AuRhSr2 (P2_1/m, #11)
functional: ML-DFT-PBEsol
estimated bandgap: 0.00 eV